Lu10 Sc4 Si7 [P4/mmm, #123] by ML-r2SCAN -> rigidity modulus 56 GPa
Br1 I2 N3 Sr6 [P-3m1, #164] by ML-r2SCAN -> rigidity modulus 30.5 GPa
Hf6 N20 Si6 Ti3 [Pbca, #61] by ML-r2SCAN -> rigidity modulus 139 GPa
K2 Pt3 Se6 Sn1 [P-3m1, #164] by ML-r2SCAN -> rigidity modulus 14.5 GPa
Ba4 N4 Ti1 [P-1, #2] by ML-r2SCAN -> rigidity modulus 19.3 GPa
Au1 Ga2 Se6 [C2/m, #12] by ML-r2SCAN+rVV10 -> rigidity modulus 15.4 GPa
As1 Hf1 La1 Pd1 Rh1 [I-43m, #217] by ML-r2SCAN -> rigidity modulus 29.2 GPa
Pt5ZnP [P4/mmm] by ML-r2SCAN -> rigidity modulus 78 GPa
Mo8 O15 [Pmm2, #25] by ML-r2SCAN+U -> rigidity modulus 99 GPa
La2 O3 S6 Sn2 Zr5 [P63/mmc, #194] by ML-r2SCAN -> rigidity modulus 46.4 GPa
Ca3 Mg2 Zn7 [R-3m, #166] by ML-r2SCAN -> rigidity modulus 30.8 GPa
ordered Sr0.5Ca0.5Zn2 [F-43m, #216] by ML-r2SCAN -> rigidity modulus 23.3 GPa